Estimates, from a fitted model

Columns: ML-estimated formation enthalpy [eV per atom]; ML-estimated Young's modulus [GPa]
Cd3S: -0.30, 44.0
AgCeF4: -3.36, 72
Sn2Hg6S7 (C2/m): -0.30, 33.8
GeNb2: -0.47, 261
Er21Pt8: -0.83, 59
Cs2AgCeBr6: -1.89, 21.5
ClNb3O13Rh3Y: -2.26, 161
CaTe0.96Ir0.04: -1.83, 62
Zr3As: -0.85, 156
Rb3EuH4Cl7: -1.67, 19.2
Mn7GeO12: -2.03, 158
GdO2: -3.28, 167
Sm2Zr3Al3In10Rh2: -0.58, 124
SmI3O12: -0.78, 62
GdNiI3Cl2: -1.35, 25.3
CaGaTiO4F: -3.11, 151
NiBrO (Pmmn): -0.85, 62
Cs6InBrO4 (P63mc): -1.59, 24.9
ferric iodide (FeI3): -0.30, 20.1
Rh4W: -0.18, 372
MgPtF6: -2.36, 66
Si0.85Ge0.15Te2: -0.15, 28.8
ZrAl1.36Zn1.64: -0.52, 186
Al2Mo4O15: -2.28, 72
Sc3RhS6: -1.75, 99
AuAl: -0.41, 118
Nb2As: -0.58, 233
CdInSiO4F: -2.40, 131
CsPd2Br5: -0.89, 16.8
Al2Au5F21: -1.80, 38.1
YbI2.76O0.24: -1.63, 24.1
YPd2: -0.85, 133